Surrogate-model predictions

PtTe(0001) [R-3m]/tungsten(111) [Im-3m] stack by ML-r2SCAN+rVV10 → work per unit area to separate the interface into two free surfaces 2.18 J/m^2
Pd3B(001) [Pnma]/potassium fluoride (100) [Fm-3m] stack by ML-r2SCAN+rVV10 (remark: this method failed a lab check: work of separation) → work per unit area to separate the interface into two free surfaces 0.41 J/m^2
P4/mmm CoPt(001) on P6/mmm ZrB2(0001) by ML-r2SCAN+rVV10 → work per unit area to separate the interface into two free surfaces 5.55 J/m^2
nickel monosilicide (001) [Pnma]/tantalum(100) [Im-3m] stack by ML-r2SCAN+rVV10 → work per unit area to separate the interface into two free surfaces 4.72 J/m^2
nickel disilicide (110) [Fm-3m]/PaAs(100) [Fm-3m] stack by ML-r2SCAN+rVV10 → work per unit area to separate the interface into two free surfaces 1.85 J/m^2
Fm-3m DyH2(111) on Pm-3m YMg(110) by ML-r2SCAN+rVV10 → work per unit area to separate the interface into two free surfaces 1.47 J/m^2
titanium diboride (10-11) [P6/mmm]/gallium antimonide (110) [F-43m] stack by ML-r2SCAN+rVV10 (remark: this method failed a lab check: work of separation) → work per unit area to separate the interface into two free surfaces 1.57 J/m^2
Pnma PtGe(011) on Im-3m Na(100) by ML-r2SCAN+rVV10 → work per unit area to separate the interface into two free surfaces 1.57 J/m^2